Machine-learning estimates, not calculations

* monoclinic HfO₂ (space group P2₁/c), O_Hf-P_Hf associate: surrogate HSE06 hybrid DFT (remark: shallow levels aren't counted) donor level (+1/0) below Ec 2.66 eV
* β-Si3N4 (space group P63/m), Te on N's site next to interstitial C: surrogate HSE06 hybrid DFT (remark: shallow levels aren't counted) transition level (-1/-3) below Ec 0.12 eV